{"formula": "Mg(0001) bonded to SiC(110) (zinc blende structure)", "xc": "ML-r2SCAN+rVV10 with HSE06 band edges", "Schottky barrier Φ_n [eV]": 0.55}
{"formula": "TiN(001) bonded to Ca-ended CaZrO₃(010) (orthorhombic perovskite structure)", "xc": "ML-r2SCAN+rVV10 with HSE06 band edges", "Schottky barrier Φ_n [eV]": 0.92}
{"formula": "CuZn(110) bonded to La-ended La₂SiO₅(010) (X1 oxyorthosilicate structure)", "xc": "ML-r2SCAN+rVV10 with HSE06 band edges", "Schottky barrier Φ_n [eV]": 2.48}
{"formula": "Y(0001) bonded to La₂SiO₅(1̄01) (X1 oxyorthosilicate structure)", "xc": "ML-r2SCAN+rVV10 with HSE06 band edges", "Schottky barrier Φ_n [eV]": 1.44}
{"formula": "Ce(111) on ZrO2(−111) (baddeleyite structure)", "xc": "ML-r2SCAN+rVV10 with HSE06 band edges", "Schottky barrier Φ_n [eV]": 0.92}
{"formula": "Au(111) on Nb2O5(100) (B-type pentoxide structure)", "xc": "ML-r2SCAN+rVV10 with HSE06 band edges", "Schottky barrier Φ_n [eV]": 0.48}
{"formula": "Co(0001) bonded to In₂O₃(110) (bixbyite structure)", "xc": "ML-r2SCAN+rVV10 with HSE06 band edges", "Schottky barrier Φ_n [eV]": -0.25}
{"formula": "Ti(0001) on ZrO2(001) (baddeleyite structure)", "xc": "ML-r2SCAN+rVV10 with HSE06 band edges", "Schottky barrier Φ_n [eV]": 0.83}
{"formula": "TiAl(101) bonded to Si₃N₄(101̄0) (α-silicon nitride structure)", "xc": "ML-r2SCAN+rVV10 with HSE06 band edges", "Schottky barrier Φ_n [eV]": 3.47}
{"formula": "Ag(111) on LaPO4(001) (monazite structure)", "xc": "ML-r2SCAN+rVV10 with HSE06 band edges", "Schottky barrier Φ_n [eV]": 3.23}
{"formula": "In(101) bonded to MgAl₂O₄(001) (spinel structure)", "xc": "ML-r2SCAN+rVV10 with HSE06 band edges", "Schottky barrier Φ_n [eV]": 2.96}
{"formula": "Al₃Sc(111) bonded to ZrO₂(111) (baddeleyite structure)", "xc": "ML-r2SCAN+rVV10 with HSE06 band edges", "Schottky barrier Φ_n [eV]": 1.00}
{"formula": "Pt(111) bonded to Y₂SiO₅(1̄11) (X2 oxyorthosilicate structure)", "xc": "ML-r2SCAN+rVV10 with HSE06 band edges", "Schottky barrier Φ_n [eV]": 3.90}
{"formula": "W(110) bonded to C(111) (diamond structure)", "xc": "ML-r2SCAN+rVV10 with HSE06 band edges", "Schottky barrier Φ_n [eV]": 4.05}
{"formula": "Ga(010) bonded to ZnO(101̄0) (wurtzite structure)", "xc": "ML-r2SCAN+rVV10 with HSE06 band edges", "Schottky barrier Φ_n [eV]": -0.09}
{"formula": "Bi(0001) bonded to Sc₂Si₂O₇(111) (thortveitite structure)", "xc": "ML-r2SCAN+rVV10 with HSE06 band edges", "Schottky barrier Φ_n [eV]": 2.41}
{"formula": "TiAl(101) bonded to GaN(101̄0) (wurtzite structure)", "xc": "ML-r2SCAN+rVV10 with HSE06 band edges", "Schottky barrier Φ_n [eV]": 0.93}
{"formula": "V(110) bonded to LiNbO₃(112̄0) (lithium niobate structure)", "xc": "ML-r2SCAN+rVV10 with HSE06 band edges", "Schottky barrier Φ_n [eV]": 0.71}
{"formula": "AgMg(110) bonded to LaOCl(001) (matlockite structure)", "xc": "ML-r2SCAN+rVV10 with HSE06 band edges", "Schottky barrier Φ_n [eV]": 1.27}
{"formula": "AgMg(110) bonded to LaGaO₃(010) (orthorhombic perovskite structure)", "xc": "ML-r2SCAN+rVV10 with HSE06 band edges", "Schottky barrier Φ_n [eV]": 2.24}
{"formula": "NiAl(110) on LiF(110) (rock salt structure)", "xc": "ML-r2SCAN+rVV10 with HSE06 band edges", "Schottky barrier Φ_n [eV]": 5.41}
{"formula": "Ru(0001) on LiGaO2(100) (β-NaFeO2 structure)", "xc": "ML-r2SCAN+rVV10 with HSE06 band edges", "Schottky barrier Φ_n [eV]": 1.82}
{"formula": "Al(001) bonded to CaWO₄(001) (scheelite structure)", "xc": "ML-r2SCAN+rVV10 with HSE06 band edges", "Schottky barrier Φ_n [eV]": 0.77}
{"formula": "Os(0001) bonded to Bi₂O₃(010) (bismite structure)", "xc": "ML-r2SCAN+rVV10 with HSE06 band edges", "Schottky barrier Φ_n [eV]": 1.27}
{"formula": "Nb(110) bonded to Al₂SiO₅(101) (andalusite structure)", "xc": "ML-r2SCAN+rVV10 with HSE06 band edges", "Schottky barrier Φ_n [eV]": 2.41}
{"formula": "Cd(0001) bonded to Na₂O(110) (antifluorite structure)", "xc": "ML-r2SCAN+rVV10 with HSE06 band edges", "Schottky barrier Φ_n [eV]": 0.79}
{"formula": "Os(0001) bonded to MgF₂(100) (rutile structure)", "xc": "ML-r2SCAN+rVV10 with HSE06 band edges", "Schottky barrier Φ_n [eV]": 3.25}
{"formula": "Hf(0001) on GaN(11−20) (wurtzite structure)", "xc": "ML-r2SCAN+rVV10 with HSE06 band edges", "Schottky barrier Φ_n [eV]": 0.83}
{"formula": "Cd(0001) bonded to Sb₂O₃(100) (valentinite structure)", "xc": "ML-r2SCAN+rVV10 with HSE06 band edges", "Schottky barrier Φ_n [eV]": 0.96}
{"formula": "TiN(001) bonded to ZrO2-ended BaZrO₃(001) (cubic perovskite structure)", "xc": "ML-r2SCAN+rVV10 with HSE06 band edges", "Schottky barrier Φ_n [eV]": 0.72}
{"formula": "La(111) bonded to GaPO₄(011̄2) (berlinite structure)", "xc": "ML-r2SCAN+rVV10 with HSE06 band edges", "Schottky barrier Φ_n [eV]": 1.79}
{"formula": "Ce(001) bonded to HfO₂(001) (baddeleyite structure)", "xc": "ML-r2SCAN+rVV10 with HSE06 band edges", "Schottky barrier Φ_n [eV]": 1.12}